Estimates for ideal, clean interfaces

Within surrogate r2SCAN+rVV10, I-4 Zr3Te(100) on Fd-3m ZnAl2O4(100) (remark: this method failed a lab check: work of separation) is found to have a work of separation W_sep of 3.16 J m-2. Fddd TiSi2(001) on P6/mmm HfB2(0001) was studied in surrogate r2SCAN+rVV10, where its work of separation W_sep equals 4.7 J m-2.